Values estimated by a neural network.

Crystal	Space group	Case	Theory	Remark	Result
CaMg2As2	P-3m1	Co on Mg's site	ML-HSE06	further charges may be stable	E(0/1−) - E_VBM 1.19 eV
Hf2 In1 N1 O4	P63mc	-	ML-r²SCAN+rVV10	-	ΔEf -2.80 eV per atom
monolayer PbI2/Cd (10-10) interface	-	-	ML-r²SCAN+rVV10 with HSE06 band edges	this method failed a lab check	Schottky barrier to the conduction band -0.17 eV
As3 S4 Y8	C2/m	-	ML-r2SCAN	-	ΔEf -1.92 eV per atom
Rb2PbBr2Cl2	P3	-	ML-r²SCAN+rVV10	-	ΔEf -1.78 eV per atom
Sc (0001)–CaTiO3 (001) interface	-	-	ML-r²SCAN+rVV10 with HSE06 band edges	-	Schottky barrier to the conduction band -0.05 eV
Pd1 Rh3 Si8 Tb2 Y4	P4/mbm	-	ML-HSE06	4f levels left out	predicted energy band gap 0.00 eV
C1 Cd1 F1 O3 Rb1	P-6c2	-	ML-r2SCAN	-	mh 5.4 mₑ
Sc3CuAu2	P4/mmm	-	ML-r2SCAN	-	Drude plasma energy ħΩ_p 5.26 eV
Ge1 Hf1 Pd1	F-43m	temperature: 300	ML-r2SCAN	-	average lattice thermal conductivity κL at 300 K without isotope scattering (Boltzmann transport equation, r2SCAN) 19.8 W/m-K
C10H8P2O2S2Sn	P-1	-	ML-r²SCAN+rVV10	-	electron effective mass m* 3.6 mₑ
CaxPb1−xHfO3 (x = 0.5)/SrSnO3 heterojunction, (001) orientation, at the in-plane lattice constant of LSAT	-	-	an ML model of a dielectric-dependent hybrid + SOC	this method failed a lab check	electron barrier from Ca0.5Pb0.5HfO3 into SrSnO3 -1.38 eV